Predictions of a model fitted to DFT for materials that may not exist (not simulated directly).

When PdAs2 on c-BN(110) is calculated with ML-r2SCAN with HSE06 band edges (remark: this method failed a lab check), the electron Schottky barrier is 2.79 eV.

When the PdGa/Ge(111) interface is calculated with ML-r2SCAN with HSE06 band edges (remark: this method failed a lab check), the electron Schottky barrier is 0.65 eV.

We ran ML-r2SCAN with HSE06 band edges on the PdGa5/4H-SiC(000-1) interface (remark: this method failed a lab check) and found that its electron Schottky barrier is 2.48 eV.

We ran ML-r2SCAN with HSE06 band edges on the Pt5Ga3/6H-SiC(0001) interface (remark: this method failed a lab check) and found that its electron Schottky barrier is 1.55 eV.

When the Ir2P/InP(001) interface is calculated with ML-r2SCAN with HSE06 band edges (remark: this method failed a lab check), the electron Schottky barrier is 0.34 eV.

We ran ML-r2SCAN with HSE06 band edges on the ScPt/AlAs(001) interface (remark: this method failed a lab check) and found that its electron Schottky barrier is 0.63 eV.

When the InP3/4H-SiC(000-1) interface is calculated with ML-r2SCAN with HSE06 band edges (remark: this method failed a lab check), the electron Schottky barrier is 1.19 eV.

We ran ML-r2SCAN with HSE06 band edges on the Au2Ga/InAlAs2(110) interface (remark: this method failed a lab check) and found that its electron Schottky barrier is 0.75 eV.

When the ScPd/α-Ga2O3(11-20) interface is calculated with ML-r2SCAN with HSE06 band edges (remark: this method failed a lab check), the electron Schottky barrier is 0.33 eV.

We ran ML-r2SCAN with HSE06 band edges on YZn3 on Si(001), with segregated As (remark: this method failed a lab check) and found that its electron Schottky barrier is 0.15 eV.

When Hf2Au on CdSe(0001) is calculated with ML-r2SCAN with HSE06 band edges (remark: this method failed a lab check), the electron Schottky barrier is -0.48 eV.

When the NiSi2/6H-SiC(000-1) interface is calculated with ML-r2SCAN with HSE06 band edges (remark: this method failed a lab check), the electron Schottky barrier is 1.05 eV.

We ran ML-r2SCAN with HSE06 band edges on the ScCo/O-terminated diamond(110) interface (remark: this method failed a lab check) and found that its electron Schottky barrier is 3.68 eV.

We ran ML-r2SCAN with HSE06 band edges on the GdSi2/AlN(000-1) interface (remark: this method failed a lab check; 4f levels left out) and found that its electron Schottky barrier is 2.84 eV.

We ran ML-r2SCAN with HSE06 band edges on the ZrRh3/GaP(001) interface (remark: this method failed a lab check) and found that its electron Schottky barrier is 1.10 eV.

We ran ML-r2SCAN with HSE06 band edges on the Y5Si3/InAlAs2(001) interface (remark: this method failed a lab check) and found that its electron Schottky barrier is 0.22 eV.

When the RhO2/β-Ga2O3(100) interface is calculated with ML-r2SCAN with HSE06 band edges (remark: this method failed a lab check), the electron Schottky barrier is 2.02 eV.

We ran ML-r2SCAN with HSE06 band edges on the YPt2/CdS(10-10) interface (remark: this method failed a lab check) and found that its electron Schottky barrier is -0.04 eV.

We ran ML-r2SCAN with HSE06 band edges on Er on AlGaN2(0001) (remark: this method failed a lab check; 4f levels left out) and found that its electron Schottky barrier is 1.21 eV.

We ran ML-r2SCAN with HSE06 band edges on the V3Ir/ZnO(000-1) interface (remark: this method failed a lab check) and found that its electron Schottky barrier is 0.24 eV.

When the ScP/diamond(001) interface is calculated with ML-r2SCAN with HSE06 band edges (remark: this method failed a lab check), the electron Schottky barrier is 4.19 eV.

We ran ML-r2SCAN with HSE06 band edges on the IrSi/ZnO(000-1) interface (remark: this method failed a lab check) and found that its electron Schottky barrier is 0.21 eV.

When the Yb3Ge5/Cd2SeTe(001) interface is calculated with ML-r2SCAN with HSE06 band edges (remark: this method failed a lab check), the electron Schottky barrier is -0.38 eV.

We ran ML-r2SCAN with HSE06 band edges on the CuAl2/ZnO(0001) interface (remark: this method failed a lab check) and found that its electron Schottky barrier is -0.76 eV.